Approximate values from a learned model for real and hypothetical materials (not simulated directly).

rhombohedral RbScIn2Br6 (rubidium scandium indium bromide) in #148 / ML-r²SCAN+rVV10 / distance to the next valence band 0.090 eV
orthorhombic lithium beryllium phosphate in #33 / ML-r²SCAN / distance to the next valence band 0.003 eV
monoclinic SrYF5 (strontium yttrium fluoride) in #15 / ML-r²SCAN / distance to the next valence band 0.026 eV
Li4IBr2F in Pmn21 / ML-r²SCAN+rVV10 / distance to the next valence band 0.017 eV
monoclinic Al4AuLi2RbSe8 in #14 / ML-r²SCAN+rVV10 / distance to the next valence band 0.034 eV
Ca(NO3)(OH) in P21 / ML-r²SCAN+rVV10 / distance to the next valence band 0.005 eV
rhombohedral BaCa3Cl2F6 in #166 / ML-r²SCAN / distance to the next valence band 0.022 eV
Rb3TlAc2O6 in C2/m / ML-r²SCAN / distance to the next valence band 0.012 eV
orthorhombic CoO3Y / ML-r²SCAN+U / distance to the next valence band 0.001 eV
monoclinic BaFrS4Sb in #11 / ML-r²SCAN+rVV10 / distance to the next valence band 0.044 eV
SiMoS4 in P-3m1 / ML-r²SCAN+rVV10 / distance to the next valence band 0.180 eV
monoclinic Na2BaPa2O7 (sodium barium protactinium oxide) in #4 / ML-r²SCAN / distance to the next valence band 0.057 eV
rhombohedral CsLiSr2Br6 (cesium lithium strontium bromide) in #148 / ML-r²SCAN+rVV10 / distance to the next valence band 0.021 eV
SnAg2GeSe3S in P1 / ML-r²SCAN+rVV10 / distance to the next valence band 0.378 eV
monoclinic B2HfSe4SrTe4 in #13 / ML-r²SCAN / distance to the next valence band 0.086 eV
triclinic C14H18Br2N2Pt in #2 / ML-r²SCAN+rVV10 / distance to the next valence band 0.041 eV
hexagonal CsSnSb (cesium tin antimonide) in #186 / ML-r²SCAN+rVV10 / distance to the next valence band 0.750 eV
monoclinic Br2Se2Zr in #12 / ML-r²SCAN+rVV10 / distance to the next valence band 0.342 eV
tetragonal Ba3F2O5Tm2 in #139 / ML-r²SCAN / distance to the next valence band 0.000 eV
tetragonal Br4FSb in #78 / ML-r²SCAN+rVV10 / distance to the next valence band 0.010 eV
trigonal F6InSiTl in #156 / ML-r²SCAN / distance to the next valence band 1.496 eV
triclinic C24H16Cd2N14O6 in #2 / ML-r²SCAN+rVV10 / distance to the next valence band 0.058 eV
monoclinic Cs2F8H2Pd in #14 / ML-r²SCAN / distance to the next valence band 0.000 eV
Ba3Te8As2P6S in P3m1 / ML-r²SCAN+rVV10 / distance to the next valence band 0.072 eV